Surrogate-model predictions

surrogate r²SCAN+rVV10 run on SrNbO3(010)/CuS2(110) finished: work of separation = 1.91 J/m²
surrogate r²SCAN+rVV10 run on KTaO3(110)/ZnO(11-20) finished: work of separation = 1.18 J/m²
surrogate r²SCAN+rVV10 run on Cmc21 Cs2S3(010) on P-3m1 La2O2S(01-11) finished: work of separation = 0.35 J/m²
surrogate r²SCAN+rVV10 run on ThO2(111) with a Cr(110) overlayer (remark: this method failed a lab check: a work of adhesion's change between two substrates) finished: work of separation = 1.75 J/m²
surrogate r²SCAN+rVV10 run on LaRu2(100)/TmMg(110) finished: work of separation = 3.1 J/m²
surrogate r²SCAN+rVV10 run on MgWO4(010) with a Rh(001) overlayer (remark: this method failed a lab check: a work of adhesion's change between two substrates) finished: work of separation = 0.98 J/m²
surrogate r²SCAN+rVV10 run on C-terminated W2C(110) with a Ca(111) overlayer (remark: this method has passed no lab check, and failed one on pairs that react) finished: work of separation = 2.73 J/m²
surrogate r²SCAN+rVV10 run on Mo2C(101)/Sr3P4(010) (remark: this method failed a lab check: work of separation) finished: work of separation = 2.42 J/m²
surrogate r²SCAN+rVV10 run on TaAs(103)/PdGa(100) finished: work of separation = 1.76 J/m²
surrogate r²SCAN+rVV10 run on hexagonal La(0001)/hexagonal BN(0001) (remark: this method failed a lab check: work of separation) finished: work of separation = 0.39 J/m²
surrogate r²SCAN+rVV10 run on VNi3(101)/SrTl(110) finished: work of separation = 2.83 J/m²
surrogate r²SCAN+rVV10 run on Mo(111)/Rb2PtC2(10-10) (remark: this method failed a lab check: work of separation) finished: work of separation = 0.59 J/m²